Estimates, from a fitted model

For each compound: ML-estimated fundamental band gap [eV]; ML-estimated melting temperature T_m [K]; ML-estimated static dielectric constant; ML-estimated Debye temperature Θ_D [K]
Ag2ZnGeS4, 2.5 1175 8.5 254
BaZnMg2(BO3)2F2, 5.9 1529 8.9 447
LaZnPS, 1.3 1744 21.2 327
CdS0.7O0.3, 2.1 1494 9.4 218
Ag3As0.31Sb0.69S3, 1.9 758 24.2 132
BaGa2SnS6, 2.9 1281 12.2 251
SrYClO2, 5.6 2046 12.6 363
BaRu2O6, 0.39 1453 17.0 312
Li2Ta4Fe3P2O20, 2.5 1511 18.0 460
RbH2(ClO3)3 (P1), 7.7 372 5.0 228
ZrP2O9, 5.5 1186 8.0 448
WO2.77F0.23, 3.3 1492 54 364
Rb3Sb3Te6W2Se4, 1.0 895 23.5 143
Ba3Nd2P4O16, 6.8 1730 11.0 398
HoS1.68Te0.32 (P63/mmc, #194), 1.7 1637 16.1 253
AgCdAlTe2.55Zr0.45, 1.1 1121 18.9 168